Estimates, from a fitted model

For each compound: ML-estimated refractive index; ML-estimated forbidden gap [electron volts]; ML-estimated polycrystalline bulk modulus [GPa]
monoclinic Fe3Ag8C2Se2O10 (No. 14) is 2.4 1.64 66
RbCu2Cl3 is 1.8 4.14 17.8
Mn3Al2Ge3O12 is 1.9 4.01 172
Na3ErSi2O7 is 1.6 5.87 78
Ni0.95Co0.05I2 is 2.5 2.23 18.4
Ba0.91Sr0.09I2 is 2.0 5.15 20.6
CsPb2I5 is 2.5 2.60 10.5
Li1.941Si1.96Al0.04O4.941 is 1.6 8.03 73
Nd3BiSe6 is 3.8 0.84 65
CeSe2O6 is 1.8 3.52 37.9
monoclinic BiYMgMnO6 (No. 14) is 2.4 1.78 148
trigonal Ni(HS)2 (No. 164) is 2.4 1.73 30.2
Ti0.05Hf0.95ZrS6 is 2.7 1.93 46.1
CsGaO2 is 1.8 4.92 69
As3Fe3H6O25Ta4 is 1.9 2.58 92
Gd14Si2GeO27 is 2.0 5.71 150
Li3H13C6S2O9 is 1.6 4.51 19.4
HgH2SO5 is 1.7 4.46 44.1
Ag3Fe(AsO4)2 is 2.0 2.17 87